Estimated by a model fitted to DFT

{"formula": "monoclinic HfO2", "sg": "P21/c", "case": "first-neighbour pair formed by one Mn atom in place of a host Hf atom and interstitial N", "xc": "ML-HSE06", "binding energy (positive if they attract) (Fermi level at mid-gap) [eV]": 0.91}